Surrogate-model predictions

alpha-Al2O3 (space group R-3c), complex of Ag in place of one Al atom and Fe at an Al site by surrogate HSE06 (remark: shallow levels aren't counted) → ε(+1/0) − E_V 0.99 eV
wurtzite GaN (space group P63mc), C atom at an interstitial site beside a B_Ga substitution by surrogate HSE06 (remark: shallow levels aren't counted) → +2/+1 ionization level above the VBM 1.5 eV
cuprite (Cu2O), B_Cu substitutional defect in the first coordination shell of a vacancy left by a missing O atom by estimated HSE06 → binding energy associated with B_Cu(+1) + v_O(0) → B_Cu–v_O(+1) 0.14 eV
diamond, interstitial Be next to interstitial Cr by ML-estimated HSE06 (remark: shallow levels aren't counted) → ε(+2/+1) − E_V 1.96 eV